# Predictions of a model fitted to DFT (not calculations)

Task: estimate the ML-HSE06 result for an oxygen-on-nitrogen substitution in Hf2N2S (space group P-3m1) (remark: further charges may be stable).
Answer: ε(+/0) − Ev 1.74 eV

Task: estimate the ML-r2SCAN result for the (101) surface plane of Cu5KSe3 (space group Pmma).
Answer: surface energy 0.35 J/m^2

Q: What does ML-r²SCAN+rVV10 give for SnLa5O8 (space group F-43m)?
A: The shear elastic modulus is 26.5 GPa.

Q: What does ML-r²SCAN+rVV10 give for VTe2/ML MoSSe (S side down)?
A: The work per unit area to rigidly separate the interface is 0.30 J/m^2.

Q: What does ML-r2SCAN give for Pt3Zn11Al9Ti6 (space group R3)?
A: The bulk modulus is 125 GPa.

Q: What does ML-r2SCAN give for Al4Pd4P (space group I4/mmm)?
A: The bulk modulus is 141 GPa.

Q: What does ML-r2SCAN give for nitrogen in hexagonal close-packed cobalt at 850 K?
A: The GB segregation free energy is -0.49 eV.

Q: What does ML-r²SCAN+rVV10 give for non-crystalline Si0.58Ca0.2Te0.13B0.09O1.01N0.5 (remark: a learned potential made the glass)?
A: The gravimetric density is 3.14 g/cm^3.

Q: What does ML-r²SCAN+rVV10 give for InZrTe4 (space group I41/amd)?
A: The unscreened plasma frequency is 2.50 eV.

Q: What does ML-r2SCAN give for Nb on H-terminated diamond(110)?
A: The interfacial energy σ is 1.40 J/m^2.

Q: What does ML-r²SCAN+rVV10 give for Nb2MoS6 (space group C2/m)?
A: The unscreened plasma frequency is 1.71 eV.

Task: estimate the ML-DD-RSH-CAM result for a tantalum antisite on the silicon site in Ta6Sr3Si4O26 (space group P-62m) (remark: further charges may be stable).
Answer: ε(+/0) − Ev 6.02 eV